Estimates for ideal, clean interfaces

Compound; Theory; Remark; Ideal work of separation [J m⁻²]
SnO2 (101) (rutile type) with a Be (0001) overlayer; estimated r2SCAN+rVV10; this method failed a lab check: a work of adhesion's change between two substrates; 2.84
Al-terminated LiAlO2 (101) (γ-LiAlO2 type) with a Be (0001) overlayer; estimated r2SCAN+rVV10; this method failed a lab check: a work of adhesion's change between two substrates; 1.12
Pnma NiGe(001) on P-3m1 SrMg2Bi2(10-11); estimated r2SCAN+rVV10; this method failed a lab check: work of separation; 0.96
P6/mmm LaCu2(10-11) on Pnma TiSi(001); estimated r2SCAN+rVV10; -; 2.38
orthorhombic SrCO3 (101) on 4H SiC (11-20); estimated r2SCAN+rVV10; -; 1.14
VSi-terminated V3Si (001) (A15 type) with a Be (0001) overlayer; estimated r2SCAN+rVV10; this method has passed no lab check, and failed one on pairs that react; 3.46
Im-3 IrP3(100) on Pm-3m KMgF3(100); estimated r2SCAN+rVV10; -; 0.29
chalcopyrite CuInTe2 (110) on cubic Mg2Ge (110); estimated r2SCAN+rVV10; -; 1.36
tetragonal PtS (101) on cubic Rb2O (110); estimated r2SCAN+rVV10; -; 1.09
orthorhombic HfSi2 (010) on rhombohedral ZnTiO3 (0001); estimated r2SCAN+rVV10; this method failed a lab check: work of separation; 1.85
I4/mcm TiSb2(101) on F-43m GaN(110); estimated r2SCAN+rVV10; this method failed a lab check: work of separation; 2.26
hexagonal TaSi2 (10-10) on rhombohedral Ni3C (10-14); estimated r2SCAN+rVV10; -; 5.48
fcc Rh (100) on rhombohedral RbErS2 (10-11); estimated r2SCAN+rVV10; this method failed a lab check: work of separation; 1.48
P42/nmc Nb4O5(201) on P63/mmc TaS2(0001); estimated r2SCAN+rVV10; -; 1.69
C15 LuIr2 (100) on cubic ZnS (110); estimated r2SCAN+rVV10; this method failed a lab check: work of separation; 1.75
rock-salt LiH (100) on tetragonal FeGa3 (001); estimated r2SCAN+rVV10; -; 0.67
rhombohedral Ti2O3 (01-12) on rhombohedral NdAlO3 (01-12); estimated r2SCAN+rVV10; this method failed a lab check: work of separation; 2.09
orthorhombic Ru5Si3 (010) on hexagonal YCu5 (10-10); estimated r2SCAN+rVV10; -; 3.89
rock-salt HoS (100) on orthorhombic LaGaO3 (100); estimated r2SCAN+rVV10; this method failed a lab check: work of separation; 1.48
tetragonal TiAl (110) on orthorhombic NiSi (011); estimated r2SCAN+rVV10; -; 3.02
orthorhombic InS (100) on orthorhombic Sc2Te3 (001); estimated r2SCAN+rVV10; -; 0.56
cubic HfW2 (111) on cubic ZrB12 (111); estimated r2SCAN+rVV10; -; 8.23
cubic TiIr3 (110) on rhombohedral BiFeO3 (11-20); estimated r2SCAN+rVV10; this method failed a lab check: work of separation; 3.31
orthorhombic CrB (111) on fcc Pd (100); estimated r2SCAN+rVV10; -; 4.13